# Learned estimates of DFT results (not calculations)

With ML-r²SCAN, we obtain for Ca2SiZn7 in P-4m2 an optical dielectric constant (imaginary part, 633 nm) of 14.8.
With ML-r²SCAN, we obtain for SrRhZn2 in Cmcm an optical dielectric constant (imaginary part, 633 nm) of 14.8.
Calculations on Nb2Pd4Pt2Si in I4/mmm with ML-r²SCAN yield an optical dielectric constant (imaginary part, 633 nm) of 27.4.
Calculations on Rh5GaP in P4/mmm with ML-r²SCAN yield an optical dielectric constant (imaginary part, 633 nm) of 22.7.
Calculations on TlPd2S2 in I4/mmm with ML-r²SCAN yield an optical dielectric constant (imaginary part, 633 nm) of 10.0.
With ML-r²SCAN, we obtain for HfTeZnAl in F-43m an optical dielectric constant (imaginary part, 633 nm) of 15.7.
Calculations on Sc3Au2Ga in P4/mmm with ML-r²SCAN yield an optical dielectric constant (imaginary part, 633 nm) of 14.5.
With ML-r²SCAN+rVV10, we obtain for Y6P2As3Te in C2/m an optical dielectric constant (imaginary part, 633 nm) of 7.8.
Calculations on BaNi4Sn6 in P312 with ML-r²SCAN yield an optical dielectric constant (imaginary part, 633 nm) of 24.4.
With ML-r²SCAN, we obtain for Mg5Cu in P-62m an optical dielectric constant (imaginary part, 633 nm) of 20.8.
With ML-r²SCAN, we obtain for MgRuPtB in F-43m an optical dielectric constant (imaginary part, 633 nm) of 16.1.
With ML-r²SCAN, we obtain for GePd3Ag9 in C2/m an optical dielectric constant (imaginary part, 633 nm) of 11.9.